Predictions of a model fitted to DFT for known or invented materials (not simulated directly)

1. indium monoantimonide (C2/m), (201) surface: ML-r²SCAN E_vac − EF 4.3 eV
2. In0.875Al0.125As0.875P0.125/GaSb0.9375As0.0625 interface, strained to InAs0.6875Sb0.3125 (001): ML-HSE06 + SOC (remark: this method failed a lab check) conduction band offset Ec(GaAs0.0625Sb0.9375) − Ec(In0.875Al0.125As0.875P0.125) 0.5 eV
3. Y3SnS2 (Immm): ML-r2SCAN+rVV10 predicted VBM–CBM gap 0.0 eV
4. SrLaCrO4 (I4mm): ML-r2SCAN+U and HSE06 clamped-ion dielectric permittivity ε(∞) 4.4